ML estimates for known or invented materials:

| compound | symmetry | case | theory | remark | result |
|---|---|---|---|---|---|
| HfAgSn2 | Fm-3m | - | ML-r²SCAN | - | plasma frequency ωp 5.45 eV |
| Co2Mg3O12Rh2Zn3 | #2 | - | ML-r2SCAN+U | - | mh 4.5 m₀ |
| Be2GeO7Pr2 | #113 | - | ML-G0W0 with spin-orbit coupling | 4f levels left out | predicted energy gap 7.00 eV |
| NbO4Sc | #13 | substitutional tin on the scandium site | an ML model of the study of a defect (r2SCAN, against HSE06's band edges) | further charges may be stable | mid-gap defect formation energy in the most favourable chemical-potential limit -0.89 eV |
| LuZr2NbO8 | C2 | - | ML-r²SCAN | - | shear elastic modulus 62 GPa |
| AuLa15N9O | #62 | - | ML-r2SCAN+rVV10 | - | plasma frequency ωp 1.93 eV |
| K4O4Te | #2 | - | ML-r²SCAN | - | mh 10.1 m₀ |
| Ru7Y2 | #166 | - | ML-r2SCAN, quasi-harmonic to first order | - | αV/3 at 300 K (r2SCAN) 7.8 ppm/K |
| Cd2MgTe4Zn | #82 | substitutional lithium on the magnesium site, growth conditions giving the lowest defect formation energy | ML-r2SCAN+rVV10 with HSE06 band edges | further charges may be stable | energy of defect formation with the Fermi level at the gap centre 0.11 eV |
| Fe2Se3 | #167 | - | ML-r2SCAN and r2SCAN+rVV10 | - | ε∞ 22.9 |
| amorphous CoNiB alloy (atomic ratio Co:Ni:B = 71:6:23) | - | - | ML-r²SCAN | a learned potential made the glass; the modulus is about 15% above a fully relaxed glass's | modulus of elasticity in tension 182 GPa |
| LaO3Zr | #85 | - | ML-r2SCAN+U | - | mh 2.03 m₀ |
| F2H4K2Sn | #12 | - | ML-r2SCAN+rVV10 | - | mh 1.54 m₀ |
| a-Sr21.2Sc11.9Si9.3O57.6 | - | - | ML-r²SCAN | a learned potential made the glass | predicted electronic band gap taking tail states into account 3.91 eV |
| TiSe2 contact to SnO monolayer | - | - | ML-r2SCAN+rVV10 | - | work per unit area to rigidly separate the interface 0.24 J/m^2 |
| amorphous Si96Cu4 oxide | - | - | ML-r2SCAN+rVV10 | a learned potential made the glass | modulus of elasticity in tension 68 GPa |
| CdV2O6 | C2/c | - | ML-HSE06 | - | ε∞ 3.61 |
| BaCuNi3O8 | #12 | - | ML-r2SCAN+U and PBEsol+U | - | low-frequency dielectric constant 13.4 |
| AsB2P | #122 | arsenic-on-boron antisite defect | ML-HSE06 | further charges may be stable | (+1/0) charge transition level above the VBM 1.35 eV |
| InGa7AsN7 | P1 | Ga and In on each other's sites, charge: 0 | ML-r2SCAN+rVV10 | - | antisite pair formation energy (nearby sites) -0.44 eV |
| amorphous Sn90Zn10 oxynitride with 20% N | - | - | ML-r2SCAN+rVV10 | a learned potential made the glass | E_form -1.45 eV/atom |
| AsCo3PTi | #147 | - | ML-PBEsol | - | B0 216 GPa |
| CuNi3O3Sn2Zn3 | #115 | - | ML-r²SCAN | - | plasma frequency ωp 4.22 eV |
| ScAsO4 | P2/c | - | ML-r2SCAN, quasi-harmonic to first order | - | αV/3 at 300 K (r2SCAN) 6.3 ppm/K |
| Hf6IrN4 | #63 | - | ML-HSE06 | - | predicted energy gap 0.00 eV |
| Ti6Nb9P10N6O4 | P-4m2 | - | ML-r²SCAN | - | shear elastic modulus 90 GPa |
| CrInO3 | #12 | - | ML-r²SCAN | - | shear elastic modulus 67 GPa |
| Lu6S15Sc2Se5SnTi3 | #62 | temperature: 300 | ML-r2SCAN+rVV10 | - | κL (avg., isotopically pure, 300 K, r2SCAN-BTE) 1.97 W m-1 K-1 |
| InZr3N4 | P-1 | - | ML-r²SCAN | - | predicted energy gap 0.00 eV |
| a-GeAsS (atomic ratio Ge:As:S = 17:25:58) | - | - | ML-r2SCAN+rVV10 | a learned potential made the glass | modulus of elasticity in tension 16.1 GPa |
| Bi(0001) contact to GeS monolayer | - | - | ML-r2SCAN+rVV10 with HSE06 band edges | this method failed a lab check | Schottky barrier height for electrons 1.06 eV |
| N3ScSrZr | #129 | neutral nitrogen vacancy, μ_N at the N-rich limit | ML-r²SCAN | - | formation enthalpy 3.01 eV |